ML estimates for materials that may not exist (not simulated directly)

formula  theory  remark  WF_eff [eV]
Si3Ta on amorphous Al2O3  ML-r²SCAN  a learned potential made the glass; this method failed a lab check  4.13
Ga3Zn in contact with Al2O3, with 2 O/nm² at the interface  ML-r²SCAN  a learned potential made the glass; this method failed a lab check  4.31
crystalline Hf3ZrN4 in contact with ZrO2  ML-r²SCAN  a learned potential made the glass; this method failed a lab check  3.46
Zr3Hf in contact with ZrO2, with 4.5 O/nm² at the interface  ML-r²SCAN  a learned potential made the glass; this method failed a lab check  3.57
Au3La in contact with HfSiO4, with 4.5 O/nm² at the interface  ML-r²SCAN  a learned potential made the glass; this method failed a lab check  4.65
crystalline HfZrN2 in contact with ZrO2, with 4.5 O/nm² at the interface  ML-r²SCAN  a learned potential made the glass; this method failed a lab check  3.79
Ca3Y in contact with ZrO2, with 7 O/nm² at the interface  ML-r²SCAN  a learned potential made the glass; this method failed a lab check  3.51
TaZr in contact with ZrO2, with 4.5 O/nm² at the interface  ML-r²SCAN  a learned potential made the glass; this method failed a lab check  3.67
Al3Co on amorphous HfSiO4  ML-r²SCAN  a learned potential made the glass; this method failed a lab check  3.99
Zn in contact with Al2O3  ML-r²SCAN  a learned potential made the glass; this method failed a lab check  3.88
crystalline Fe in contact with HfO2, with 4.5 O/nm² at the interface  ML-r²SCAN  a learned potential made the glass; this method failed a lab check  4.73
MoRe in contact with HfO2  ML-r²SCAN  a learned potential made the glass; this method failed a lab check  3.93
Ga on amorphous HfSiO4 with 7 O/nm² between them  ML-r²SCAN  a learned potential made the glass; this method failed a lab check  4.75
AlCu in contact with Al2O3, with 7 O/nm² at the interface  ML-r²SCAN  a learned potential made the glass; this method failed a lab check  4.10
Al3Sb in contact with SiO2  ML-r²SCAN  a learned potential made the glass; this method failed a lab check  3.99
Mo3Ti in contact with HfO2  ML-r²SCAN  a learned potential made the glass; this method failed a lab check  3.78
Hf3Zr in contact with Al2O3  ML-r²SCAN  a learned potential made the glass; this method failed a lab check  3.67
Bi3V in contact with SiO2  ML-r²SCAN  a learned potential made the glass; this method failed a lab check  4.09
crystalline Ru3Zr in contact with HfO2, with 4.5 O/nm² at the interface  ML-r²SCAN  a learned potential made the glass; this method failed a lab check  4.38
Mn3Lu in contact with ZrO2, with 2 O/nm² at the interface  ML-r²SCAN  a learned potential made the glass; this method failed a lab check  3.65
W3Ta on amorphous Al2O3  ML-r²SCAN  a learned potential made the glass; this method failed a lab check  3.98
Rh3Ir in contact with Al2O3  ML-r²SCAN  a learned potential made the glass; this method failed a lab check  4.85
Ir3Ru in contact with SiO2  ML-r²SCAN  a learned potential made the glass; this method failed a lab check  4.73
crystalline CuPt on amorphous ZrO2  ML-r²SCAN  a learned potential made the glass; this method failed a lab check  4.92